Estimates for ideal, clean interfaces

Within ML-predicted r²SCAN+rVV10, the Pm-3m CsPbF<sub>3</sub> (100)/Pnma GeSe (100) interface is found to have a work of separation of 0.3 J/m². Within ML-predicted r²SCAN+rVV10, a film of Al<sub>3</sub>Sc (111) on tungsten carbide-type MoC (10−10) (remark: this method has passed no lab check, and failed one on pairs that react) is found to have a work of separation of 3.6 J/m².